Estimates from a network trained on simulations (not simulated directly)

[ML-r2SCAN+rVV10] P-1 HfZrO4(110) [baddeleyite (110)] on P42/mnm MgF2(100) (remark: this method failed a lab check): work of separation = 1.05 J/m²
[ML-r2SCAN+rVV10] Fm-3m SnF3(100) on Pa-3 PtAs2(100) (remark: this method failed a lab check): work of separation = 0.33 J/m²
[ML-r2SCAN+rVV10] Fd-3m LaRu2(111) on Fm-3m PaAs(100) (remark: this method failed a lab check): work of separation = 2.26 J/m²
[ML-r2SCAN+rVV10] cubic FeS2(100) covered by monoclinic As2Te3(100) (remark: this method failed a lab check): work of separation = 0.48 J/m²
[ML-r2SCAN+rVV10] cubic TiC(100) covered by hexagonal La10Si8O3(10-10) (remark: this method failed a lab check): work of separation = 1.90 J/m²
[ML-r2SCAN+rVV10] cubic GeTe(100) covered by cubic SrMg(100) (remark: this method failed a lab check): work of separation = 1.59 J/m²
[ML-r2SCAN+rVV10] monoclinic La2Si2O7(001) covered by tetragonal SrO2(001) (remark: this method failed a lab check): work of separation = 0.71 J/m²
[ML-r2SCAN+rVV10] fcc Au(110) covered by AuCu3-type TmIn3(100), fit 2 (remark: this method failed a lab check): work of separation = 2.67 J/m²
[ML-r2SCAN+rVV10] tetragonal SrNb4O6(001) covered by orthorhombic LaRh(010) (remark: this method failed a lab check): work of separation = 1.70 J/m²
[ML-r2SCAN+rVV10] rhombohedral LiRhO2(10-14) covered by rhombohedral MoS2(0001) (remark: this method failed a lab check): work of separation = 0.68 J/m²
[ML-r2SCAN+rVV10] AlB2-type YSi2(10-11) covered by cubic TiW(111) [bcc (111)] (remark: this method failed a lab check): work of separation = 3.80 J/m²
[ML-r2SCAN+rVV10] tetragonal ZnSnAs2(110) covered by cubic PbTiO3(100) (remark: this method failed a lab check): work of separation = 0.71 J/m²
[ML-r2SCAN+rVV10] Pm-3m PbTiO3(110) on P-3m1 Ba5Nb4O15(0001) (remark: this method failed a lab check): work of separation = 0.92 J/m²
[ML-r2SCAN+rVV10] I41/amd HfSiO4(100) on Fm-3m K2SiF6(111) (remark: this method failed a lab check): work of separation = 0.39 J/m²
[ML-r2SCAN+rVV10] hexagonal LiPd(10-10) covered by orthorhombic BiTi8O7(010) (remark: this method failed a lab check): work of separation = 2.41 J/m²
[ML-r2SCAN+rVV10] trigonal HfS2(0001) covered by monoclinic HfS3(001) (remark: this method failed a lab check): work of separation = 0.29 J/m²
[ML-r2SCAN+rVV10] P-6m2 TaN(10-11) on R3m Sb2TeSe2(0001) (remark: this method failed a lab check): work of separation = 2.35 J/m²
[ML-r2SCAN+rVV10] tetragonal CuInSe2(101) covered by cubic Cs2PtCl6(111), fit 2 (remark: this method failed a lab check): work of separation = 0.20 J/m²
[ML-r2SCAN+rVV10] MAX-phase V2GaC(0001) covered by rhombohedral MgAl2Se4(0001) (remark: this method failed a lab check): work of separation = 1.45 J/m²
[ML-r2SCAN+rVV10] monazite NdPO4(011) covered by hexagonal SrCuAs(10-10) (remark: this method failed a lab check): work of separation = 0.75 J/m²
[ML-r2SCAN+rVV10] TiO2(110) (P42/mnm) covered by cubic LuNiSb(110) (remark: this method failed a lab check): work of separation = 1.51 J/m²
[ML-r2SCAN+rVV10] orthorhombic BaAg2(011) covered by cubic Fe(100) (remark: this method failed a lab check): work of separation = 1.46 J/m²
[ML-r2SCAN+rVV10] P63/mmc AuSn(10-11) on F-43m ScPdSb(110) (remark: this method failed a lab check): work of separation = 1.77 J/m²
[ML-r2SCAN+rVV10] Fd-3m NdPt2(111) on P2/c GdTaO4(11-1) (remark: this method failed a lab check): work of separation = 1.70 J/m²
[ML-r2SCAN+rVV10] fcc Cu(111) covered by monoclinic ZrTe3(001), fit 4 (remark: this method failed a lab check): work of separation = 1.26 J/m²
[ML-r2SCAN+rVV10] P42/mnm ZnSb2O6(101) on F-43m AlSb(110) (remark: this method failed a lab check): work of separation = 1.93 J/m²
[ML-r2SCAN+rVV10] cubic PbTiO3(100) covered by monoclinic CuAl(001) (remark: this method failed a lab check): work of separation = 1.97 J/m²
[ML-r2SCAN+rVV10] rhombohedral InF3(10-14) covered by monoclinic ZrSe3(001) (remark: this method failed a lab check): work of separation = 0.32 J/m²
[ML-r2SCAN+rVV10] tetragonal TiSb2(110) covered by CsCl-type TmTl(110) (remark: this method failed a lab check): work of separation = 2.01 J/m²
[ML-r2SCAN+rVV10] rhombohedral Sb2Te3(0001) covered by tetragonal La2Pd2O5(100) (remark: this method failed a lab check): work of separation = 0.55 J/m²
[ML-r2SCAN+rVV10] Im-3m Cs(100) on I4/mmm TiAl3(001) (remark: this method failed a lab check): work of separation = 0.80 J/m²
[ML-r2SCAN+rVV10] cubic BeSe(100) covered by tetragonal TaO2(110) (remark: this method failed a lab check): work of separation = 1.15 J/m²